BaMnNpO₅ [C2/c] by ML-r2SCAN+U -> conduction-band effective mass 3.2 mₑ
NaSn₄(VO₄)₃ [R3c] by ML-DFT-r2SCAN -> conduction-band effective mass 9.6 mₑ
KAg16Cu7P8S32 [I-4] by ML-DFT-r2SCAN -> conduction-band effective mass 0.29 mₑ
Cs2HfO3 [Cmc21] by ML-DFT-r2SCAN -> conduction-band effective mass 0.46 mₑ